PtFeSi<sub>4</sub> (P4/mmm) | ML-DFT (r2SCAN) | Young's modulus of elasticity 126 GPa
Co<sub>11</sub>V<sub>11</sub>NbTaF<sub>16</sub> (P2/m) | ML-DFT (r2SCAN) | elastic stiffness constant C<sub>11</sub> 171 GPa
PrCoZn2 (Cmcm) | ML-DFT (r2SCAN) | electronic density of states at the Fermi level N(E<sub>F</sub>) 0.49 per eV per atom
CsAsP2O7 (C2) | ML-DFT (r2SCAN) | speed of longitudinal sound waves 4.1 km s⁻¹
GaAs/Zn<sub>0.8125</sub>Mg<sub>0.1875</sub>S<sub>0.25</sub>Se<sub>0.75</sub> interface, (001) orientation, at the in-plane lattice constant of GaAs | ML-HSE06 with spin–orbit coupling | estimated band gap of GaAs 1.3 eV
GaBiS<sub>3</sub> (P2<sub>1</sub>/c) | ML-GW (G₀W₀@r2SCAN) | estimated direct gap E<sub>g</sub>,dir with spin-orbit coupling included 2.7 eV
Pb<sub>2</sub>ZrTiO<sub>6</sub>(110) [I4mm] [perovskite (100)]/BaCeO<sub>3</sub>(010) [Pnma] stack | ML-r2SCAN+rVV10 | interfacial dipole shift 2.0 eV
NaSn2(PO4)3 (R-3) | ML-r2SCAN shifted to the HSE06 gap | Abbe no. 66